Rough figures, taken from calculations and perturbed at random

Formula; Symmetry; System; Functional; Activation energy for migration (in all three dimensions) [eV]
ZnSe; F-43m; migration of interstitial Sb, zinc-blende, charge +3; approximate HSE06; 0.44